Within ML-r2SCAN, ZnAl14P16 in I-42m is found to have a CBM effective mass of 0.57 m0. Within ML-r2SCAN+U+rVV10, RbCaBeCl6 in C2 is found to have a CBM effective mass of 15.0 m0. MgSc2O4 in Pbam was studied in ML-r2SCAN, where its CBM effective mass equals 1.12 m0. Within ML-r2SCAN, Ca4MnS5 in No. 12 is found to have a CBM effective mass of 0.54 m0. Within ML-r2SCAN+rVV10, C16H16CaN6O8 in No. 2 is found to have a CBM effective mass of 9.9 m0. RbTl3Se3S in No. 51 was studied in ML-r2SCAN, where its CBM effective mass equals 0.42 m0. Within ML-r2SCAN, Na2CNO4 in No. 14 is found to have a CBM effective mass of 10.6 m0. C18H20N6O10 in No. 5 was studied in ML-r2SCAN+rVV10, where its CBM effective mass equals 9.3 m0. Within ML-r2SCAN+rVV10, SrGe2S3 in No. 162 is found to have a CBM effective mass of 0.35 m0. Within ML-r2SCAN, Cs2K4CdP2Te in No. 166 is found to have a CBM effective mass of 0.33 m0. Within ML-r2SCAN+rVV10, SbF5 in I4/m is found to have a CBM effective mass of 0.78 m0. Sr7MgSe2S6 in No. 1 was studied in ML-r2SCAN+rVV10, where its CBM effective mass equals 0.48 m0.